Neural-network predictions for possibly hypothetical materials

Calculations on IrNi15Fe3Ta (Pmmm) with ML-r2SCAN yield a 11 component of the elastic stiffness tensor in Voigt notation of 334 GPa.

With ML-r²SCAN+rVV10, we obtain for La5Y3N8 (R-3m) a 11 component of the elastic stiffness tensor in Voigt notation of 247 GPa.

Calculations on Sn10Al5Li5Sr4 (Amm2) with ML-r2SCAN yield a 11 component of the elastic stiffness tensor in Voigt notation of 79 GPa.

With ML-r2SCAN, we obtain for Al2AgSc3 (P21/m) a 11 component of the elastic stiffness tensor in Voigt notation of 138 GPa.

With ML-r2SCAN, we obtain for Zn3Na2Sb4O12 (P43212) a 11 component of the elastic stiffness tensor in Voigt notation of 173 GPa.

Calculations on Ti8MnCr3Se16 (F-43m) with ML-r2SCAN yield a 11 component of the elastic stiffness tensor in Voigt notation of 99 GPa.

With ML-r2SCAN, we obtain for Pt2Pd3Cd2Tl3La5 (Imm2) a 11 component of the elastic stiffness tensor in Voigt notation of 106 GPa.

Calculations on ZrHf2Ba3As6 (C2/m) with ML-r2SCAN yield a 11 component of the elastic stiffness tensor in Voigt notation of 123 GPa.

Calculations on La4AuAg3 (Pmm2) with ML-r2SCAN yield a 11 component of the elastic stiffness tensor in Voigt notation of 65 GPa.

Calculations on CuCo3Mn8Ge4N16 (P-6m2) with ML-r2SCAN yield a 11 component of the elastic stiffness tensor in Voigt notation of 336 GPa.

With ML-r2SCAN, we obtain for FePtRuTi (F-43m) a 11 component of the elastic stiffness tensor in Voigt notation of 277 GPa.

With ML-r2SCAN, we obtain for La4SnPS2 (P2/m) a 11 component of the elastic stiffness tensor in Voigt notation of 116 GPa.